Learned estimates of DFT results

When CsRbGeBr4 [I4mm] is calculated with ML-r2SCAN+rVV10, the electron effective mass in the ab plane is 0.159 m0.
We ran ML-r2SCAN on SrInGeH [P3m1] and found that its electron effective mass in the ab plane is 0.153 m0.
We ran ML-r2SCAN+rVV10 on Tl3SbBr6 [P42/m] and found that its electron effective mass in the ab plane is 0.64 m0.
When Rb3EuGe2O7 [P6_3/mmc, hexagonal] is calculated with ML-r2SCAN, the electron effective mass in the ab plane is 11.3 m0.
When Ba3Al2(HPO3)6 [R-3, rhombohedral] is calculated with ML-r2SCAN, the electron effective mass in the ab plane is 1.64 m0.
When Sr3ScIrO6 [R-3c, rhombohedral] is calculated with ML-r2SCAN, the electron effective mass in the ab plane is 5.5 m0.
We ran ML-r2SCAN on SrBe2SbP [I4mm, tetragonal] and found that its electron effective mass in the ab plane is 0.276 m0.
We ran ML-r2SCAN on Na2LiRhO2 [P-42m, tetragonal] and found that its electron effective mass in the ab plane is 1.39 m0.
We ran ML-r2SCAN on NaAlO2 [I-42d, tetragonal] and found that its electron effective mass in the ab plane is 0.45 m0.
We ran ML-r2SCAN on Gd2GaCuO6 [R-3c] and found that its electron effective mass in the ab plane is 3.5 m0.
We ran ML-r2SCAN+U on Gd2NiO4 [I4/mmm, tetragonal] and found that its electron effective mass in the ab plane is 0.52 m0.
When KNaGdNbO5 [P4/nmm, tetragonal] is calculated with ML-r2SCAN, the electron effective mass in the ab plane is 0.80 m0.
We ran ML-r2SCAN+U on Ca3CoScO6 [R-3c, rhombohedral] and found that its electron effective mass in the ab plane is 9.3 m0.
When CsAlMo2O8 [P-3m1, trigonal] is calculated with ML-r2SCAN, the electron effective mass in the ab plane is 4.2 m0.
We ran ML-r2SCAN on Cs3Tl(SO3)2 [P-3m1, trigonal] and found that its electron effective mass in the ab plane is 0.90 m0.
When Bi4Te3Se3 [R3m, rhombohedral] is calculated with ML-r2SCAN+rVV10, the electron effective mass in the ab plane is 0.155 m0.